A fitted model's guesses for known or invented materials.

NpCu₂Ag₄As₂O₁₂ (R-3c) / ML-DFT-r2SCAN / hole mass: 6.7 m_e
As₄H₁₄MoN₂S₄ (P-1) / ML-r2SCAN+rVV10 / hole mass: 4.8 m_e
Na2PaUS6 (P4/mmm) / ML-r2SCAN+rVV10 / hole mass: 0.63 m_e
BaSr₅Mg₃B₂O₆F₁₂ (P-3) / ML-DFT-r2SCAN / hole mass: 13.2 m_e
SrC₄O₄·3H₂O (P-1) / ML-r2SCAN+rVV10 / hole mass: 6.4 m_e
RbIn₃Mo₂O₈(OH)₆ (R-3m) / ML-DFT-r2SCAN / hole mass: 3.8 m_e
K₂AgPtI₄Cl (P-1) / ML-r2SCAN+rVV10 / hole mass: 1.34 m_e
NiSnF₄ (C2) / ML-r2SCAN+U / hole mass: 2.52 m_e
TiCo₂Ni₇Se₃O₂₈ (P2₁/c) / ML-r2SCAN+U / hole mass: 6.8 m_e
ordered BeTe₀.₅Se₀.₅ (Pm) / ML-r2SCAN+rVV10 / hole mass: 0.46 m_e
C₃H₆IN₃O₂ (C2/c) / ML-r2SCAN+rVV10 / hole mass: 4.5 m_e
Be₄ZrN₄ (P-1) / ML-HSE06 with spin-orbit coupling where it matters, averaged at 300 K, over all directions / mean hole mass in HSE06: 1.13 mₑ
Sr₃Si₂As₄ (P2₁/c) / ML-DFT-r2SCAN / hole mass: 0.93 m_e
Cs₂LiLaI₆ (C2/m) / ML-r2SCAN+rVV10 / hole mass: 1.61 m_e
CdMn₇In₁₆O₃₂ (Cm) / ML-r2SCAN+U / hole mass: 9.7 m_e
Mg8SiAg14O31 (P21/c) / ML-DFT-r2SCAN / hole mass: 4.3 m_e